ML estimates for materials that may not exist (not first-principles results).

Hf0.56Ba0.3Zr0.14O1.7 glass; ML-r2SCAN+rVV10 (remark: a learned potential made the glass); density: 7.31 g/cm³
Hf0.66Ti0.25Zr0.09O2 glass; ML-r2SCAN+rVV10 (remark: a learned potential made the glass); density: 7.87 g/cm³
Hf0.69Zr0.22Al0.09O1.955 glass; ML-r2SCAN+rVV10 (remark: a learned potential made the glass); density: 8.19 g/cm³
B0.51Al0.39Zr0.1O1.55 glass; ML-r2SCAN+rVV10 (remark: a learned potential made the glass); density: 2.82 g/cm³
Y0.45Ta0.25B0.2Sc0.1O1.75 glass; ML-r2SCAN+rVV10 (remark: a learned potential made the glass); density: 5.68 g/cm³
amorphous Ge47Se43Te10; ML-r2SCAN+rVV10 (remark: a learned potential made the glass); density: 4.88 g/cm³
silicon yttrium oxynitride glass (Y/(Si+Y) = 0.41, N/(N+O) = 0.4); ML-r2SCAN+rVV10 (remark: a learned potential made the glass); density: 3.91 g/cm³
Zn0.44Sn0.22W0.19Si0.15O1.75 glass; ML-r2SCAN+rVV10 (remark: a learned potential made the glass); density: 5.67 g/cm³